Task: estimate the ML-r2SCAN with hybrid band edges result for a 3C-SiC channel with an a-La0.6Zr0.4O1.7 dielectric (remark: a learned potential made the glass; this method failed a lab check).
Answer: electron barrier 2.79 eV

Q: What does ML-r2SCAN with hybrid band edges give for a ML WSe2 channel with an a-Sc0.6Zr0.4O1.7 dielectric (remark: a learned potential made the glass; this method failed a lab check)?
A: The electron barrier is 1.65 eV.

Q: What does ML-r2SCAN with hybrid band edges give for an InAs channel with an a-GeZnO3 dielectric (remark: a learned potential made the glass; this method failed a lab check)?
A: The electron barrier is 1.59 eV.

Task: estimate the ML-r2SCAN with hybrid band edges result for a 4H-SiC channel with an a-Sc0.6Y0.4O1.29N0.14 dielectric (remark: a learned potential made the glass; this method failed a lab check).
Answer: electron barrier 0.30 eV

Q: What does ML-r2SCAN with hybrid band edges give for a ML WSe2 channel with an a-Ti0.6Nd0.4O1.1N0.47 dielectric (remark: a learned potential made the glass; this method failed a lab check; 4f levels left out)?
A: The electron barrier is 1.28 eV.

Q: What does ML-r2SCAN with hybrid band edges give for amorphous Hf0.8Al0.2O1.38N0.35 on GaN (remark: a learned potential made the glass; this method failed a lab check)?
A: The electron barrier is 1.45 eV.

Task: estimate the ML-r2SCAN with hybrid band edges result for amorphous Nb0.8Yb0.2O2.3 on GaN (remark: a learned potential made the glass; this method failed a lab check).
Answer: electron barrier 0.90 eV

Q: What does ML-r2SCAN with hybrid band edges give for a 3C-SiC channel with an a-TiO2 dielectric (remark: a learned potential made the glass; this method failed a lab check)?
A: The electron barrier is 0.71 eV.

Task: estimate the ML-r2SCAN with hybrid band edges result for a 4H-SiC channel with an a-Nb0.8Mg0.2O1.89N0.21 dielectric (remark: a learned potential made the glass; this method failed a lab check).
Answer: electron barrier -0.37 eV

Task: estimate the ML-r2SCAN with hybrid band edges result for a ML WS2 channel with an a-Ti0.6Nb0.4O2.2 dielectric (remark: a learned potential made the glass; this method failed a lab check).
Answer: electron barrier -0.01 eV

Task: estimate the ML-r2SCAN with hybrid band edges result for a GaN channel with an a-Sc0.6Hf0.4Te1.7 dielectric (remark: a learned potential made the glass; this method failed a lab check).
Answer: electron barrier 0.97 eV

Q: What does ML-r2SCAN with hybrid band edges give for a GaN channel with an a-Sr0.8Hf0.2O1.2 dielectric (remark: a learned potential made the glass; this method failed a lab check)?
A: The electron barrier is 1.40 eV.

Task: estimate the ML-r2SCAN with hybrid band edges result for an InGaP2 channel with an a-La0.6Hf0.4O1.7 dielectric (remark: a learned potential made the glass; this method failed a lab check).
Answer: electron barrier 1.97 eV

Q: What does ML-r2SCAN with hybrid band edges give for a GaN channel with an a-La0.8Y0.2O1.29N0.14 dielectric (remark: a learned potential made the glass; this method failed a lab check)?
A: The electron barrier is 1.19 eV.

Task: estimate the ML-r2SCAN with hybrid band edges result for a 4H-SiC channel with an a-La0.9In0.1S1.09N0.27 dielectric (remark: a learned potential made the glass; this method failed a lab check).
Answer: electron barrier -0.13 eV

Task: estimate the ML-r2SCAN with hybrid band edges result for a GaN channel with an a-Be0.9In0.1O1.05 dielectric (remark: a learned potential made the glass; this method failed a lab check).
Answer: electron barrier 1.50 eV

Q: What does ML-r2SCAN with hybrid band edges give for a ML MoTe2 channel with an a-Y0.6Ge0.4O1.7 dielectric (remark: a learned potential made the glass; this method failed a lab check)?
A: The electron barrier is 1.69 eV.

Q: What does ML-r2SCAN with hybrid band edges give for a GaN channel with an a-La0.6Be0.4O1.3 dielectric (remark: a learned potential made the glass; this method failed a lab check)?
A: The electron barrier is 1.86 eV.

Task: estimate the ML-r2SCAN with hybrid band edges result for a 4H-SiC channel with an a-Be2Y2O5 dielectric (remark: a learned potential made the glass; this method failed a lab check).
Answer: electron barrier 0.83 eV

Task: estimate the ML-r2SCAN with hybrid band edges result for a ML MoS2 channel with an a-Sc2Ti2O7 dielectric (remark: a learned potential made the glass; this method failed a lab check).
Answer: electron barrier 1.30 eV

Q: What does ML-r2SCAN with hybrid band edges give for amorphous Ba2Ho2O5 on SiGe (remark: a learned potential made the glass; this method failed a lab check; 4f levels left out)?
A: The electron barrier is 1.56 eV.

Task: estimate the ML-r2SCAN with hybrid band edges result for a GaN channel with an a-Al0.5Sn0.5O1.27N0.32 dielectric (remark: a learned potential made the glass; this method failed a lab check).
Answer: electron barrier -0.13 eV

Task: estimate the ML-r2SCAN with hybrid band edges result for a Ge7Sn channel with an a-Cd0.7Sc0.3O1.15 dielectric (remark: a learned potential made the glass; this method failed a lab check).
Answer: electron barrier 0.50 eV

Task: estimate the ML-r2SCAN with hybrid band edges result for a GaN channel with an a-LuDyO3 dielectric (remark: a learned potential made the glass; this method failed a lab check; 4f levels left out).
Answer: electron barrier 1.28 eV